CdGeSbP (Cc), missing antimony atom by ML-r2SCAN+rVV10 with HSE06 band edges (remark: further charges may be stable) -> (0/1-) level relative to the valence band maximum 0.14 eV
bismuth vanadate (BiVO<sub>4</sub>) (Pbcn), vanadium-on-bismuth antisite defect by ML-DD-RSH-CAM (remark: further charges may be stable) -> (0/1-) level relative to the valence band maximum 3.02 eV
lutetium orthovanadate (LuVO<sub>4</sub>) (P2/c), interstitial hydrogen atom by ML-DD-RSH-CAM (remark: further charges may be stable) -> (0/1-) level relative to the valence band maximum 3.58 eV
Ga<sub>7</sub>InO<sub>12</sub> (P-1), yttrium-for-indium substitution by ML-DD-RSH-CAM (remark: further charges may be stable) -> (0/1-) level relative to the valence band maximum 5.69 eV
Sr2BiV3O11 (P-1), Mn on V's site by ML-DFT-HSE06 (remark: further charges may be stable) -> (0/1-) level relative to the valence band maximum 2.35 eV
CaSiO3 (P21/c), Cl on O's site by ML-r2SCAN with HSE06 band edges (remark: further charges may be stable) -> (0/1-) level relative to the valence band maximum 5.36 eV
Sr<sub>2</sub>BN<sub>2</sub>F (Pnma), oxygen-for-fluorine substitution by ML-r2SCAN with HSE06 band edges (remark: further charges may be stable) -> (0/1-) level relative to the valence band maximum 0.66 eV
silica (SiO<sub>2</sub>) (Cc), aluminum-for-silicon substitution by ML-DD-RSH-CAM (remark: further charges may be stable) -> (0/1-) level relative to the valence band maximum 3.99 eV
RbSbS<sub>2</sub> (P-1), selenium-for-antimony substitution by ML-r2SCAN+rVV10 with HSE06 band edges (remark: further charges may be stable) -> (0/1-) level relative to the valence band maximum 1.12 eV
CdCuAgSiS<sub>4</sub> (I-4), missing silver atom by ML-r2SCAN+rVV10 with HSE06 band edges (remark: further charges may be stable) -> (0/1-) level relative to the valence band maximum 0.11 eV
lithium hydroxide chloride (Li<sub>2</sub>(OH)Cl) (Pnma), chlorine interstitial by ML-DFT-HSE06 (remark: further charges may be stable) -> (0/1-) level relative to the valence band maximum 2.43 eV
hafnium oxysulfide (HfOS) (P2<sub>1</sub>3), aluminum-for-hafnium substitution by ML-r2SCAN with HSE06 band edges (remark: further charges may be stable) -> (0/1-) level relative to the valence band maximum 0.64 eV
Ba6Sr4Zn5P10O40 (P21), O vacancy by ML-DFT-HSE06 (remark: further charges may be stable) -> (0/1-) level relative to the valence band maximum 5.76 eV
YRbSiS<sub>4</sub> (P2<sub>1</sub>), chromium-for-silicon substitution by ML-r2SCAN with HSE06 band edges (remark: further charges may be stable) -> (0/1-) level relative to the valence band maximum 2.12 eV
BeCAs2 (I-42d), Al on C's site by ML-DFT-HSE06 (remark: further charges may be stable) -> (0/1-) level relative to the valence band maximum 0.38 eV
BiTlKF<sub>6</sub> (P31c), titanium-for-potassium substitution by ML-r2SCAN with HSE06 band edges (remark: further charges may be stable) -> (0/1-) level relative to the valence band maximum 3.18 eV
high-temperature WLa<sub>2</sub>O<sub>6</sub>, lanthanum-on-tungsten antisite defect by ML-r2SCAN with HSE06 band edges (remark: further charges may be stable) -> (0/1-) level relative to the valence band maximum 1.30 eV
MgSnSb2 (I-42d), Ni on Sn's site by ML-r2SCAN+rVV10 with HSE06 band edges (remark: further charges may be stable) -> (0/1-) level relative to the valence band maximum 0.27 eV
Ga<sub>2</sub>BaAs<sub>2</sub> (P2<sub>1</sub>/c), tin-for-arsenic substitution by ML-r2SCAN+rVV10 with HSE06 band edges (remark: further charges may be stable) -> (0/1-) level relative to the valence band maximum 0.36 eV
HgMgSi<sub>2</sub>P<sub>4</sub> (I-4), aluminum-for-silicon substitution by ML-DFT-HSE06 (remark: further charges may be stable) -> (0/1-) level relative to the valence band maximum 0.10 eV
C<sub>17</sub>H<sub>18</sub>O<sub>3</sub> (P-1), oxygen-on-hydrogen antisite defect by ML-DFT-HSE06 (remark: further charges may be stable) -> (0/1-) level relative to the valence band maximum 2.86 eV
Ba2MgGe2O7 (P-421m), Sn on Mg's site by ML-DFT-HSE06 (remark: further charges may be stable) -> (0/1-) level relative to the valence band maximum 5.18 eV
HZO (HfZrO<sub>4</sub>) (P2<sub>1</sub>), samarium-for-zirconium substitution by ML-DFT-HSE06 (remark: further charges may be stable; 4f levels left out) -> (0/1-) level relative to the valence band maximum 0.59 eV
InCa<sub>3</sub>N<sub>3</sub> (P2<sub>1</sub>/c), missing calcium atom by ML-r2SCAN with HSE06 band edges (remark: further charges may be stable) -> (0/1-) level relative to the valence band maximum 0.57 eV
Mg<sub>2</sub>SiTe<sub>4</sub> (Pnnm), silicon-on-tellurium antisite defect by ML-r2SCAN with HSE06 band edges (remark: further charges may be stable) -> (0/1-) level relative to the valence band maximum 0.96 eV
GaInP<sub>2</sub> (P-4m2), magnesium-for-gallium substitution by ML-r2SCAN with HSE06 band edges (remark: further charges may be stable) -> (0/1-) level relative to the valence band maximum 0.03 eV
MnAs<sub>4</sub>S<sub>7</sub> (C2/m), interstitial hydrogen atom by ML-DD-RSH-CAM (remark: further charges may be stable) -> (0/1-) level relative to the valence band maximum 1.07 eV
Cs<sub>2</sub>AgSbTe<sub>4</sub> (I-42m), cesium-on-antimony antisite defect by ML-DFT-HSE06 (remark: further charges may be stable) -> (0/1-) level relative to the valence band maximum 0.45 eV
Hf<sub>3</sub>SiO<sub>8</sub> (I-42m), niobium-for-hafnium substitution by ML-r2SCAN with HSE06 band edges (remark: further charges may be stable) -> (0/1-) level relative to the valence band maximum 4.45 eV
Co2HfSnO6 (Pna21), O vacancy by ML-DD-RSH-CAM (remark: further charges may be stable) -> (0/1-) level relative to the valence band maximum 4.15 eV
V<sub>2</sub>BeO<sub>6</sub> (C2/c), missing vanadium atom by ML-DFT-HSE06 (remark: further charges may be stable) -> (0/1-) level relative to the valence band maximum 2.45 eV